Estimates, from a fitted model

Columns: ML-estimated coefficient of thermal conductivity [W/(m K)]; ML-estimated average atomic volume [Å^3]; ML-estimated Debye temperature [kelvin]; ML-estimated formation energy [eV atom⁻¹]
Rb4Na2TeO6 | 0.88 18.4 260 -1.68
Bi2 Cs3 F3 I6 | 0.258 38 117 -1.53
Ni3 Sb4 Sc3 | 4.50 19.0 352 -0.88
Hg2 Na1 Sb1 | 7.2 26 112 -0.22
TiCoAs | 10.1 13.6 482 -0.81
Ba0.9Ca0.1Mn2O3 | 2.26 14.0 397 -2.36
CsH3C4Br4O4 | 1.28 19.0 147 -0.68
HfO | 12.6 12.1 419 -2.80
Ho1 Li1 O6 Ti2 | 2.30 11.0 540 -3.36
K2Co2S3 | 2.43 23 248 -0.89
Co1 Mg2 Sb2 | 4.63 21 285 -0.35
Bi6 Fe1 Pb4 Se14 | 0.64 28 167 -0.37
Ce2 Co1 Eu1 S5 | 1.19 22 277 -1.99
LiIn2AgS4 | 1.95 23 240 -0.81
ordered Cs0.5Li0.5I | 0.57 39 130 -1.61
Gd2.98Pb0.02Fe5O12 [No. 230] | 4.77 12.1 497 -2.54
Sr0.0202Ca0.9878Mg0.984Mn0.003Fe0.005C2O6 [No. 148] | 5.5 10.7 576 -2.39
CsCo0.8Pb1.2S4 | 0.71 28 160 -0.65
YNbSb [F-43m] | 10.6 23 246 -0.76
Fe2 Rb1 S2 | 1.73 21 253 -0.83
Cs5 In1 P2 Sb2 Si1 | 0.62 38 128 -0.55
In0.25B0.75P | 36.0 14.5 601 -0.29
TaI5 [P-1] | 0.71 39 99.8 -0.47
Sn0.7Si0.3O2 | 30.2 10.9 618 -2.28